Estimates for ideal, clean interfaces

film of L12 TmIn3(110) on cubic Nb3Pt(110)
functional: ML-estimated r2SCAN+rVV10
work of separation: 3.21 J/m²

film of face-centered cubic Rh(100) on rhombohedral BaSnF6(01-12)
functional: ML-estimated r2SCAN+rVV10
remark: this method failed a lab check: work of separation
work of separation: 0.58 J/m²

film of orthorhombic CaSnO3(001) on hexagonal Sr3GaN3(10-11)
functional: ML-estimated r2SCAN+rVV10
work of separation: 1.18 J/m²

film of bcc Cr(100) on cubic BaSnO3(100)
functional: ML-estimated r2SCAN+rVV10
remark: this method failed a lab check: work of separation
work of separation: 2.86 J/m²

film of hexagonal Mg(10-11) on trigonal GeO2(10-10)
functional: ML-estimated r2SCAN+rVV10
remark: this method failed a lab check: work of separation
work of separation: 3.18 J/m²

film of hexagonal Sr(10-10) on tetragonal YB4(001)
functional: ML-estimated r2SCAN+rVV10
work of separation: 3.48 J/m²

film of tetragonal Y2BiO2(101) on D03 LaMg3(100)
functional: ML-estimated r2SCAN+rVV10
work of separation: 1.72 J/m²

Mo(110) on TiO2(001) (brookite structure)
functional: ML-estimated r2SCAN+rVV10
remark: this method failed a lab check: a work of adhesion's change between two substrates
work of separation: 2.27 J/m²

film of hexagonal close-packed Os(10-11) on monoclinic SrAl4O7(110)
functional: ML-estimated r2SCAN+rVV10
remark: this method failed a lab check: work of separation
work of separation: 1.91 J/m²

Os(0001) in contact with TiAl-terminated Ti3AlN(001) (antiperovskite type)
functional: ML-estimated r2SCAN+rVV10
remark: this method has passed no lab check, and failed one on pairs that react
work of separation: 4.76 J/m²

film of cubic SrPd2(100) on tetragonal TaRu(101)
functional: ML-estimated r2SCAN+rVV10
work of separation: 2.97 J/m²

film of α-Ta(100) on orthorhombic InI(001)
functional: ML-estimated r2SCAN+rVV10
remark: this method failed a lab check: work of separation
work of separation: 1.55 J/m²

Fm-3m LaMg3(111) on P63/mmc Hf(10-10)
functional: ML-estimated r2SCAN+rVV10
work of separation: 2.43 J/m²

film of hexagonal Ru(0001) on tetragonal Sr4P2O(001)
functional: ML-estimated r2SCAN+rVV10
remark: this method failed a lab check: work of separation
work of separation: 1.64 J/m²

C2/m Nb2Se(001) on P63/mmc Ho(10-11)
functional: ML-estimated r2SCAN+rVV10
work of separation: 2.21 J/m²

Zr(0001) on WO3(010) (monoclinic tungsten trioxide structure)
functional: ML-estimated r2SCAN+rVV10
remark: this method failed a lab check: a work of adhesion's change between two substrates
work of separation: 3.54 J/m²